| formula | space group | case | method | IP [eV] |
|---|---|---|---|---|
| Bi6CrO12 | R-3 | (11-20) surface, from the bulk band edges | ML-r2SCAN | 4.67 |